Estimated by a model fitted to DFT

compound; functional; remark; W_sep [J/m2]
Fd-3m C(110)/I-42d AgAlTe2(110) interface; estimated r2SCAN+rVV10; -; 1.6
P63/mmc Mg(0001) on I4/mcm Hf2Si(101); estimated r2SCAN+rVV10; -; 2
Ru(0001)/TiAl-terminated Ti3AlC(111); estimated r2SCAN+rVV10; this method has passed no lab check, and failed one on pairs that react; 5.37
P6_3/mmc TaS2(0001)/F-43m GaAs(100) interface; estimated r2SCAN+rVV10; this method failed a lab check: work of separation; 0.56
Im-3m Nb(110)/Fm-3m Ir(111) interface; estimated r2SCAN+rVV10; -; 5.89
Fm-3m SrS(100)/P6_3/mmc LaSeF(10-12) interface; estimated r2SCAN+rVV10; -; 0.95
P6_3/mmc Ti3Al(0001)/I4/m Ti5Te4(100) interface; estimated r2SCAN+rVV10; -; 1.54
P6_3/mmc WS2(0001)/Amm2 BaTiO3(100) interface; estimated r2SCAN+rVV10; -; 0.54
Pnma Ni3B(010) on Pnma Ru4Si3(010); estimated r2SCAN+rVV10; -; 4.5
Pm-3m PrCd(111)/I4/mcm W5Si3(101) interface; estimated r2SCAN+rVV10; -; 3.19
Pnma PdSi(011)/C2/m Al2O3(100) interface; estimated r2SCAN+rVV10; this method failed a lab check: work of separation; 0.41
P4/mmm PdHg(110)/P2_1/c XeF3(10-1) interface; estimated r2SCAN+rVV10; this method failed a lab check: work of separation; 1.12
Fdd2 PtF4(010) on F-43m AgI(100); estimated r2SCAN+rVV10; -; 1.09
Pm-3n Nb3Te(111)/P-3m1 SrMg2Bi2(0001) interface; estimated r2SCAN+rVV10; this method failed a lab check: work of separation; 1.86
Fm-3m Pt(111)/Fm-3m MgSe(100) interface; estimated r2SCAN+rVV10; this method failed a lab check: work of separation; 1.32
Pm-3m NbIr3(110)/C2/m Al2O3(100) interface; estimated r2SCAN+rVV10; this method failed a lab check: work of separation; 1.36